These calculated values have been blurred a little, so none is exact.

Density functional theory with approximate DFT-r2SCAN puts the three-dimensional migration energy for diffusion of the Ga(Mg)-V(Mg) complex in MgO (Fm-3m, cubic, rock-salt, singly negative) at about 1.9 eV.
Approximate DFT-r2SCAN predicts the E(d = 3.74 Å) − E(nearest pair) for q = +2 (lowest found) for F on N's site next to In on Ga's site in wurtzite GaN (P63mc) to be -0.01 eV.
The three-dimensional migration energy obtained with approximate DFT-HSE06 for vanadium diffusing interstitially in Al5O12Y3 (Ia-3d, cubic, garnet, doubly positive, unpaired electrons: 3) is 1.0 eV.
Approximate DFT-HSE06 | In0.25Ga0.75N on GaN(0001) with H incorporated interstitially at the interface (incorporated dose: 2.85x10^14 at/cm2) | ΔE_seg (GaN bulk → interface) | -0.67 eV
The approximate DFT-HSE06 metastable (0/+) level's depth below the conduction band minimum for a pair made of a Ti-for-Hf substitution and a N-for-O substitution in HfO2 (Pca21, orthorhombic) is 3.35 eV.
Within the approximate DFT-r2SCAN approximation, the three-dimensional migration energy for Zn migration by the vacancy mechanism in NiSi2 (Fm-3m, fluorite-type, on Ni's site, paired with a vacancy of Ni) (remark: In r2SCAN the search met a form with two or more host atoms on other elements' sites, 3.2 eV under the path's top) takes the value 3.2 eV.
For As for Ge in the film (site 3, with 1 Ti and 3 Ge as neighbours) at a contact of amorphous Ti0.50(Si,Ge)0.50 on Si0.5Ge0.5, sample 11, the E_seg (bulk → site) expected from approximate HSE06 + SOC is about -1.3 eV.
The entry for a Σ5(210) grain boundary in Cu, second form, with C in hole 1, in a 2-fold cell records the approximate DFT-r2SCAN GB segregation energy E_seg per defect as -0.9 eV.
This section concerns As migration by the interstitial mechanism in Si2N2O (Cmc21, orthorhombic, charge -1), whose migration energy along [0 0 1] in approximate DFT-HSE06 is about 1.17 eV.
If approximate HSE06 + SOC is used for the junction between Cd0.875Mg0.125S0.875Te0.125 and In0.1875Al0.8125P0.5Sb0.5, coherently strained to (110)-oriented InP, the resulting band offset VBM(first layer) − VBM(second layer) is about -0.76 eV.
The band offset CBM(second layer) − CBM(first layer) that approximate HSE06 + SOC assigns to the junction between MgS1−xTex (x = 0.6875) and ZnTe, coherently strained to (001)-oriented ZnTe is about 0.19 eV.
The approximate DFT-HSE06 data give the association energy (energy released on pairing) for V(Al)^3- + V(O)^0 ⇌ (V(Al)-V(O))^3- for a pair made of an O monovacancy and an Al monovacancy in theta-Al2O3 (remark: v_Al(-3) may not be converged) as 0.24 eV.
This section concerns the junction between AlxGa1−xSb (x = 0.625) and InxGa1−xSb (x = 0.5625), coherently strained to (110)-oriented In0.5625Ga0.4375Sb, whose band offset CBM(second layer) − CBM(first layer) in approximate HSE06 + SOC is -0.63 eV.
Turning to a pair made of a Sr-for-La substitution and a Hf-for-La substitution in A-La2O3, the approximate DFT-r2SCAN (-/0) level relative to the valence band maximum amounts to about 4.40 eV.
